Estimates from a network trained on simulations for materials that may not exist.

K2MnO3 (Cmce, no. 64) was studied in ML-r2SCAN+U and HSE06, where its low-frequency dielectric constant equals 8.3.
Within ML-r2SCAN with HSE06's shift, amorphous 76P2O5·16B2O3·8Ta2O5 (remark: a learned potential made the glass; this method failed a lab check) is found to have a predicted Tauc optical gap of 5.77 eV.
Within ML-r2SCAN meta-GGA, GaGeSbO6 (P42nm, no. 102) is found to have an enthalpy of formation of -1.81 eV per atom.
Within ML-r2SCAN meta-GGA, Zn(OH)F (Pnma) (remark: without LO-TO splitting) is found to have a highest Γ-point phonon frequency of 3775 1/cm.
Within ML-r2SCAN meta-GGA, VPd6Sn (P4/mmm, no. 123) is found to have a rigidity modulus of 69 GPa.
Within ML-r2SCAN meta-GGA, Tm9As3Se2S4 (Immm) is found to have a plasma energy ħω_p of 4.75 eV.
Within ML-r2SCAN meta-GGA, amorphous 56.8ZrO2-18.3P2O5-13BaO-11.8TiO2 (mol%) (remark: a learned potential made the glass) is found to have an ε(0) of 13.9.
amorphous HfSiO4 with a Pt3Au overlayer, with 4.5 O/nm² at the interface was studied in ML-r2SCAN meta-GGA (remark: a learned potential made the glass; this method failed a lab check), where its effective work function (EWF) equals 6.32 eV.
Interstitial hydrogen in Ag6SiO4(SO4) (I41/amd, no. 141) was studied in an ML model of the study of a defect (r2SCAN, against HSE06's band edges, with one trapped carrier's self-interaction removed) (remark: further charges may be stable), where its defect formation energy at mid-gap under the most favorable growth conditions equals 1.11 eV.
Within ML-r2SCAN+rVV10, HfTe2/ZrS2 monolayer is found to have an unrelaxed work of separation W_sep of 0.23 J/m2.
Within ML-r2SCAN meta-GGA, La2Zn7 (R-3m, no. 166) is found to have a plasma energy ħω_p of 3.40 eV.
Within ML-r2SCAN meta-GGA, Be12Sn2O15 (P3m1, no. 156) (temperature: 300) is found to have an isotope-pure κ_ph at T = 300 K, averaged over directions (BTE, r2SCAN) of 18.6 W m⁻¹ K⁻¹.